Surrogate-model predictions

| crystal | symmetry | system | functional | remark | result |
|---|---|---|---|---|---|
| 2H-WS2 | - | Re at a W site next to interstitial Be | surrogate HSE06 | shallow levels aren't counted | (+2/+1) level measured from the valence band maximum 0.09 eV |
| cubic Y2O3 | Ia-3 | complex of Ca in place of one Y atom and I in place of one O atom | ML-estimated HSE06 | shallow levels aren't counted | transition level above valence band (+4/+2) 0.28 eV |
| alpha-Al2O3 | - | C_i-Cu_i pair | estimated HSE06 | shallow levels aren't counted | transition level above valence band (-1/-3) 7.83 eV |
| wurtzite GaN | P63mc | one Cd atom in place of a host Ga atom adjacent to the N interstitial | ML-predicted HSE06 | shallow levels aren't counted | thermodynamic charge transition level (+1/0) from the valence band 0.96 eV |
| β-Si3N4 | - | first-neighbour pair formed by Fe occupying one Si site and substitutional Sn on the Si site | surrogate HSE06 | shallow levels aren't counted | transition level above valence band (0/-1) 1.27 eV |
| rutile TiO2 | - | 1NN complex of the Zr-on-Ti substitution with a vacancy on the O sublattice | ML-HSE06 | shallow levels aren't counted | transition level above valence band (+2/+1) 3.09 eV |
| alpha-quartz SiO2 | P3221 | one Na atom in place of a host Si atom with the F interstitial as its nearest neighbour | surrogate HSE06 | shallow levels aren't counted | E(+1/0) − E_VBM 1.27 eV |
| 3C-SiC | - | single C vacancy as a nearest neighbour of a single Pd atom replacing C | ML-estimated HSE06 | shallow levels aren't counted | +3/+2 level, VBM-referenced 0.1 eV |
| InGaZnO4 | P2/m | In on Ga's site next to K on Zn's site, an ordered alloy | surrogate HSE06 | shallow levels aren't counted | +2/+1 level relative to the VBM 0.04 eV |
| c-Si | - | Pd at a site normally held by Si with N on the Si sublattice as its nearest neighbour | ML-estimated HSE06 | shallow levels aren't counted | position of the 0/-1 level above the VBM 0.62 eV |
| m-HfO2 | - | complex of an extra Li atom between lattice sites and Be on the Hf sublattice at nearest-neighbour separation | surrogate HSE06 | shallow levels aren't counted | transition level above valence band (+2/+1) 0.4 eV |
| β-Ga2O3 | - | nearest-neighbour configuration of the As-on-O substitution and a single As atom replacing O | ML-HSE06 | shallow levels aren't counted | ε(+2/0) referenced to the valence band edge 2.33 eV |
| h-BN | - | complex of the Si_B substitutional defect and an extra Ni atom between lattice sites at nearest-neighbour separation | surrogate HSE06 | shallow levels aren't counted | thermodynamic +1/0 level above the valence band 3.21 eV |
| monoclinic ZrO2 | P21/c | one Li atom in an interstitial position next to Ag on the Zr sublattice | ML-predicted HSE06 | shallow levels aren't counted | ε(-1/-2) above the valence band maximum 1.63 eV |
| wurtzite BeO | - | Ca_Be-Cd_Be pair | estimated HSE06 | shallow levels aren't counted | +1/0 level relative to the VBM 1.47 eV |
| bixbyite In2O3 | Ia-3 | F substituting for O in the first coordination shell of interstitial Mn | surrogate HSE06 | shallow levels aren't counted | E(+3/+2) − E_VBM 1.59 eV |
| molybdenite (MoS2) | P63/mmc | Ca on Mo's site next to La on Mo's site | ML-HSE06 | shallow levels aren't counted | -2/-3 level relative to the VBM 1.33 eV |
| ZnTe | F-43m | Fe_Zn-F_i pair | estimated HSE06 | shallow levels aren't counted | 0/-1 charge-state transition energy above the VBM 0.4 eV |
| C | Fd-3m | nearest-neighbor pair of a Li_i interstitial and substitutional Li on the C sublattice | ML-HSE06 | shallow levels aren't counted | location of ε(+1/0) above the valence band edge 0.72 eV |
| rhombohedral LaAlO3 | - | Y on Al's site next to interstitial Ni | surrogate HSE06 | shallow levels aren't counted | +1/0 level relative to the VBM 3.46 eV |
| zinc-blende GaAs | F-43m | Ta on Ga's site next to Y on Ga's site | ML-HSE06 | shallow levels aren't counted | +1/0 level, VBM-referenced 0.94 eV |
| SiGe, ordered as zinc blende (the real alloy is random) | - | O at an interstitial site in the first coordination shell of the F interstitial | ML-estimated HSE06 | shallow levels aren't counted | ε(+1/-1) referenced to the valence band edge 0.39 eV |
| zircon-type ZrSiO4 | - | iron interstitial complexed with the vanadium interstitial | surrogate hybrid DFT (HSE06) | shallow levels aren't counted | (+5/+6) transition level above the valence band 0.73 eV |
| HfZrO4 | Pc | Y at a site normally held by Hf and S on the O sublattice side by side, an ordered alloy | ML-HSE06 | shallow levels aren't counted | -1/-3 ionization level above the VBM 5.53 eV |